Machine-learning estimates, not calculations

crystal & functional & remark & W_sep [J/m²] \\
\hline
RbLaO2(10-14) covered by TaGe2(10-11) & ML-r²SCAN+rVV10 & this method failed a lab check: work of separation & 1.09 \\
Bi2Te3(0001) covered by LuMg(111) & ML-r²SCAN+rVV10 & this method failed a lab check: work of separation & 2.48 \\
Sr2SnS4(010) covered by K3AuO(110) & ML-r²SCAN+rVV10 & - & 1 \\
Zn(0001) on BaF2(110) (fluorite structure) & ML-r²SCAN+rVV10 & this method failed a lab check: a work of adhesion's change between two substrates & 0.41 \\
Mo2C(010) covered by Ni2Si(101) & ML-r²SCAN+rVV10 & - & 4.39 \\
PtSi(011) covered by La10Si8O3(10-10) & ML-r²SCAN+rVV10 & - & 2.43 \\
Al(100) covered by Ni(100) & ML-r²SCAN+rVV10 & - & 4.76 \\
Fm-3m HfB12(110) on Fd-3m Ca2Nb2O7(110) & ML-r²SCAN+rVV10 & this method failed a lab check: work of separation & 1.7 \\
LaGa2(0001) covered by Sb2Te(0001) & ML-r²SCAN+rVV10 & - & 2.04 \\
Fd-3m Si(111) on I41/a CaZnF4(112) & ML-r²SCAN+rVV10 & - & 1.84 \\
Cu3NbSe4(110) covered by NbC(100) & ML-r²SCAN+rVV10 & this method failed a lab check: work of separation & 0.96 \\
InN(10-10) covered by PtAl(111) & ML-r²SCAN+rVV10 & this method failed a lab check: work of separation & 2.81 \\
Al3Sc(111) bonded to BaF2(110) & ML-r²SCAN+rVV10 & this method failed a lab check: a work of adhesion's change between two substrates & 0.57 \\
YPo(100) covered by VTc(100) & ML-r²SCAN+rVV10 & - & 2.32 \\
Ni2B(101) covered by SrSn(111) & ML-r²SCAN+rVV10 & - & 2.41 \\
Nb(111) covered by Zr2Ni(101) & ML-r²SCAN+rVV10 & - & 3.89 \\
FePt(101) covered by Ti3AlC2(0001) & ML-r²SCAN+rVV10 & - & 4.69 \\
R-3m Bi2Se3(0001) on P-3m1 SrZn2P2(0001) & ML-r²SCAN+rVV10 & - & 0.52 \\
rhombohedral GeTe(11-20) covered by Ti2InN(0001) & ML-r²SCAN+rVV10 & this method failed a lab check: work of separation & 2.82 \\
Ta2Te3(20-1) covered by Tc(10-11) & ML-r²SCAN+rVV10 & - & 1.63 \\
cubic CdS(110) covered by YGe(010) & ML-r²SCAN+rVV10 & this method failed a lab check: work of separation & 1.4 \\
MoSe2(0001) covered by Rb2Te(111) & ML-r²SCAN+rVV10 & - & 0.25 \\
YGe3(021) covered by TiSi2(111) [Fddd] & ML-r²SCAN+rVV10 & - & 1.87 \\
CuInO2(11-20) covered by Ti3B4(001) & ML-r²SCAN+rVV10 & this method failed a lab check: work of separation & 2.73 \\